Properties predicted by machine learning for possibly hypothetical materials

Within ML-r2SCAN, monoclinic Ti2Ni2SnGe (Pm) is found to have a hole mass of 1.44 m_e.

Within ML-r2SCAN, trigonal AgCuZnF6 (P-31c) is found to have a hole mass of 3.20 m_e.

tetragonal Cs4Rb6Li9AgI18 (P4/mmm) was studied in ML-r2SCAN+rVV10, where its hole mass equals 1.75 m_e.

monoclinic Ba5SeS4 (C2/m) was studied in ML-r2SCAN+rVV10, where its hole mass equals 0.97 m_e.

Within ML-r2SCAN, K2Np2O7 (C2/m) is found to have a hole mass of 19.1 m_e.

orthorhombic NaSrGaF6 (Amm2) was studied in ML-r2SCAN, where its hole mass equals 11.1 m_e.

Within ML-r2SCAN+rVV10, LiBaInSb2 (I-4m2) is found to have a hole mass of 0.314 m_e.

Within ML-r2SCAN+rVV10, tetragonal CoMnS2 (I-42d) is found to have a hole mass of 2.01 m_e.

Within ML-r2SCAN+rVV10, Ca2InCl5 (Cmcm) is found to have a hole mass of 2.35 m_e.

triclinic Hg16H17N3O4 (P-1) was studied in ML-r2SCAN+rVV10, where its hole mass equals 1.15 m_e.

Within ML-r2SCAN+U+rVV10, CsTl2MnCl5 (I4/mcm) is found to have a hole mass of 1.78 m_e.

tetragonal MgCd2BeS4 (I-4) was studied in ML-r2SCAN+rVV10, where its hole mass equals 1.12 m_e.